Properties predicted by machine learning for real and hypothetical materials (not simulated directly):

When an antimony trisulfide(0001) slab in R-3m, No. 166 is calculated with ML-r²SCAN+rVV10, the valence band maximum below the vacuum level is 5.91 eV. We ran ML-r2SCAN on a Nb<sub>2</sub>SnB(11-20) slab in P6<sub>3</sub>/mmc, No. 194 and found that its E<sub>vac</sub> − E<sub>F</sub> is 3.61 eV. When a barium fluoride(111) slab in Fm-3m, No. 225 is calculated with ML-r²SCAN+U, the surface energy is 0.37 J m⁻². When ZrSnSe4 in Imm2 is calculated with ML-r²SCAN and r²SCAN+rVV10, the static ε<sub>r</sub> is 19.5. When Er2Cu2O5 in Pna21 is calculated with ML-r2SCAN, the static ε<sub>r</sub> is 12.3. When a Zr vacancy defect (VZr) in Zn<sub>3</sub>ZrS<sub>5</sub> in Pmma, No. 51 is calculated with ML-HSE06 (remark: further charges may be stable), the (0/-1) acceptor level above the valence band is 0.78 eV. We ran an ML model of a dielectric-dependent hybrid + spin-orbit coupling on the junction between PbTi<sub>0.25</sub>Ge<sub>0.75</sub>O<sub>3</sub> and K<sub>0.5</sub>Na<sub>0.5</sub>SbO<sub>3</sub> (substrate: GdScO<sub>3</sub>(001)) (remark: this method failed a lab check) and found that its E<sub>c</sub>(K<sub>0.5</sub>Na<sub>0.5</sub>SbO<sub>3</sub>) - E<sub>c</sub>(PbTi<sub>0.25</sub>Ge<sub>0.75</sub>O<sub>3</sub>) is -1.84 eV. When Na<sub>2</sub>SrYH<sub>12</sub>Ir<sub>2</sub> in F-43m, No. 216 is calculated with ML-r2SCAN, the electron-phonon resistivity at 300 K is 46.2 micro-ohm cm. When Ge substituting for Se (GeSe) in ZnBe<sub>3</sub>Se<sub>4</sub> in P-43m, No. 215 is calculated with an ML model of the study of a defect (r²SCAN, against HSE06's band edges, with one trapped carrier's self-interaction removed) (remark: further charges may be stable), the defect formation energy E<sub>f</sub> (E<sub>F</sub> at midgap, most favorable chemical potentials) is 2.67 eV. We ran ML-r²SCAN+rVV10 on K<sub>2</sub>NpTlBr<sub>4</sub>Cl<sub>2</sub> in P-1, No. 2 and found that its effective mass of holes is 28.9 m0. When Li<sub>4</sub>Sr<sub>3</sub>Si<sub>2</sub>As<sub>6</sub> in C2/m, No. 12 is calculated with ML-r2SCAN, the high-frequency dielectric constant ε<sub>∞</sub> (r2SCAN) is 8.3. When the junction between AlGaSb (Al fraction 0.5625) and InAs (substrate: Al<sub>0.125</sub>Ga<sub>0.875</sub>Sb(001)) is calculated with ML-HSE06 + spin-orbit coupling (remark: this method failed a lab check), the E<sub>v</sub>(Al<sub>0.5625</sub>Ga<sub>0.4375</sub>Sb) - E<sub>v</sub>(InAs) is 0.34 eV. When ErCo₉Si₄ in R-3m, no. 166 is calculated with ML-PBEsol, the bulk modulus B<sub>0</sub> is 212 GPa. We ran ML-r2SCAN on V6Co2Au9N4 in Cm and found that its modulus of rigidity is 52 GPa. When Rb<sub>14</sub>La<sub>7</sub>Np<sub>7</sub>CS<sub>30</sub> in Cmm2, No. 35 is calculated with ML-HSE06, the predicted E<sub>gap</sub> is 1.94 eV. We ran ML-PBEsol on Sn<sub>3</sub>GeSe<sub>4</sub> in P2/c, No. 13 and found that its modulus of rigidity is 27.3 GPa.